Machine-learning estimates, not calculations

At the ML-predicted r2SCAN+rVV10 level, CuInSe2 (110) (I-42d) with a HoAuSn (110) (F-43m) overlayer shows an interface separation energy of 1.4 J/m^2. According to ML-predicted r2SCAN+rVV10, Si (111) (Fd-3m) with a Sr2NI (0001) (R-3m) overlayer has an interface separation energy of 0.66 J/m^2. According to ML-predicted r2SCAN+rVV10, HfO2 (111) (Fm-3m) with a SrCaGe (001) (Pnma) overlayer has an interface separation energy of 0.82 J/m^2. At the ML-predicted r2SCAN+rVV10 level, Pm-3m HoMg(100) on Pm-3m SrHg(110) shows an interface separation energy of 1.63 J/m^2. At the ML-predicted r2SCAN+rVV10 level, AlAs (110) (F-43m) with an Au2O3 (110) (Fdd2) overlayer shows an interface separation energy of 3.72 J/m^2. At the ML-predicted r2SCAN+rVV10 level, ZrRu (110) (Pm-3m) with a MnIr (112) (P4/mmm) overlayer shows an interface separation energy of 4.33 J/m^2. According to ML-predicted r2SCAN+rVV10, Bi2GeO5 (100) (Cmc2_1) with a ZnAl2Se4 (001) (I-4) overlayer has an interface separation energy of 1.41 J/m^2. At the ML-predicted r2SCAN+rVV10 level, ThNi2 (0001) (P6/mmm) with a Pt3Te4 (0001) (R-3m) overlayer shows an interface separation energy of 2.41 J/m^2. At the ML-predicted r2SCAN+rVV10 level, Cd (0001) (P6_3/mmc) with a Nb2AlC (0001) (P6_3/mmc) overlayer shows an interface separation energy of 3.43 J/m^2. According to ML-predicted r2SCAN+rVV10, InSe (0001) (P-6m2) with a NaO (10-10) (P-62m) overlayer has an interface separation energy of 0.43 J/m^2. According to ML-predicted r2SCAN+rVV10, ZnAl2S4 (110) (Fd-3m) with a Nb3Ge (110) (Pm-3n) overlayer (remark: this method failed a lab check: work of separation) has an interface separation energy of 2.33 J/m^2. At the ML-predicted r2SCAN+rVV10 level, SrMoO4 (101) (I4_1/a) with a Re (10-11) (P6_3/mmc) overlayer (remark: this method failed a lab check: work of separation) shows an interface separation energy of 0.88 J/m^2. At the ML-predicted r2SCAN+rVV10 level, PtSn (10-10) (P6_3/mmc) with a TbAs (100) (Fm-3m) overlayer shows an interface separation energy of 1.16 J/m^2. At the ML-predicted r2SCAN+rVV10 level, Pt2Ge3 (001) (Pnma) with a Nb (100) (Im-3m) overlayer shows an interface separation energy of 3.91 J/m^2. According to ML-predicted r2SCAN+rVV10, Pm-3m TiRu(111) on P212121 BaGeO3(001) (remark: this method failed a lab check: work of separation) has an interface separation energy of 1.33 J/m^2. At the ML-predicted r2SCAN+rVV10 level, Sr(111) on Si3N4(10−10) (α-silicon nitride structure) (remark: this method failed its lab check) shows a work of interfacial separation per unit area of 2.28 J/m^2. At the ML-predicted r2SCAN+rVV10 level, InGaN2 (100) (Pmc2_1) [wurtzite (11-20)] with an AlB2 (10-12) (P6/mmm) overlayer (remark: this method failed a lab check: work of separation) shows an interface separation energy of 1.93 J/m^2. At the ML-predicted r2SCAN+rVV10 level, Na4OI2 (001) (I4/mmm) with an Os (0001) (P6_3/mmc) overlayer (remark: this method failed a lab check: work of separation) shows an interface separation energy of 0.53 J/m^2. At the ML-predicted r2SCAN+rVV10 level, Ir4Si5 (100) (P2_1/m) with a Nb3Sn (111) (Pm-3n) overlayer shows an interface separation energy of 3.48 J/m^2. At the ML-predicted r2SCAN+rVV10 level, P-6m2 WC(11-20) on Pnma IrGe(011) shows an interface separation energy of 3.34 J/m^2. At the ML-predicted r2SCAN+rVV10 level, I4/mmm TiH2(101) on Cmcm CaTi2O4(010) shows an interface separation energy of 2.18 J/m^2. According to ML-predicted r2SCAN+rVV10, InSe (0001) (P6_3/mmc) with a BeTe (110) (F-43m) overlayer has an interface separation energy of 0.17 J/m^2. At the ML-predicted r2SCAN+rVV10 level, Al(001) on Ni2B(101) (CuAl2 structure) (remark: this method has passed no lab check, and failed one on pairs that react) shows a work of interfacial separation per unit area of 4.04 J/m^2. At the ML-predicted r2SCAN+rVV10 level, KTaO3 (110) (Pm-3m) with a CaAg (001) (Cmcm) overlayer (remark: this method failed a lab check: work of separation) shows an interface separation energy of 1.57 J/m^2.